Machine-learning estimates for real and hypothetical materials:

Zn0.875Cd0.125O/Ga0.8125In0.1875N heterojunction on GaN(0001) | ML-HSE06 + SOC (remark: this method failed a lab check) | hole barrier from the first layer into the second 0.0 eV
Al0.1875Ga0.8125N/In0.125Al0.5Ga0.375N on Al0.5Ga0.5N(0001) | ML-HSE06 + SOC (remark: this method failed a lab check) | hole barrier from the first layer into the second 0.0 eV
AlAs0.625Sb0.375/In0.3125Ga0.6875As on InP(001) | ML-HSE06 + SOC (remark: this method failed a lab check) | hole barrier from the first layer into the second -0.2 eV
Ge0.71875Si0.28125/Sn0.09375Si0.90625 heterojunction on In0.6Ga0.4As(001) | ML-HSE06 + SOC (remark: this method failed a lab check) | hole barrier from the first layer into the second 0.3 eV